Learned estimates of DFT results for possibly hypothetical materials.

ML-r2SCAN with HSE06 band edges run on ErAu on Ge(001) (remark: this method failed a lab check; 4f levels left out) finished: Schottky barrier Φn = 0.24 eV
ML-r2SCAN with HSE06 band edges run on WB2 on GaN(10-10) (remark: this method failed a lab check) finished: Schottky barrier Φn = 0.58 eV
ML-r2SCAN with HSE06 band edges run on TiNi2Ga in contact with diamond(111) (remark: this method failed a lab check) finished: Schottky barrier Φn = 4.07 eV
ML-r2SCAN with HSE06 band edges run on HfOs on AlSb(110) (remark: this method failed a lab check) finished: Schottky barrier Φn = 0.88 eV
ML-r2SCAN with HSE06 band edges run on YGa2 on ZnTe(110) (remark: this method failed a lab check) finished: Schottky barrier Φn = 0.91 eV
ML-r2SCAN with HSE06 band edges run on SrVO3 on diamond(110) (remark: this method failed a lab check) finished: Schottky barrier Φn = 3.50 eV
ML-r2SCAN with HSE06 band edges run on YRh5 in contact with H-terminated diamond(111) (remark: this method failed a lab check) finished: Schottky barrier Φn = 3.71 eV
ML-r2SCAN with HSE06 band edges run on TiIr on GaN(0001) (remark: this method failed a lab check) finished: Schottky barrier Φn = 0.77 eV
ML-r2SCAN with HSE06 band edges run on WB2 on β-Ga2O3(100) (remark: this method failed a lab check) finished: Schottky barrier Φn = 0.27 eV
ML-r2SCAN with HSE06 band edges run on Ta2Si in contact with SiGe(110) (remark: this method failed a lab check) finished: Schottky barrier Φn = 0.59 eV
ML-r2SCAN with HSE06 band edges run on Pt2Te3 in contact with N-terminated diamond(001) (remark: this method failed a lab check) finished: Schottky barrier Φn = 3.29 eV
ML-r2SCAN with HSE06 band edges run on WRh3 in contact with BAs(001) (remark: this method failed a lab check) finished: Schottky barrier Φn = 1.41 eV